# Values estimated by a neural network for possibly hypothetical materials (not first-principles results)

Within ML-r2SCAN+rVV10, the Cd(10$\bar{1}$0)–1L-SnSe interface is found to have an energy per unit area to separate the interface into unrelaxed slabs of 0.56 J/m².
Within ML-r2SCAN+rVV10, the CuZn(110)–1L-BiOCl interface is found to have an energy per unit area to separate the interface into unrelaxed slabs of 0.29 J/m².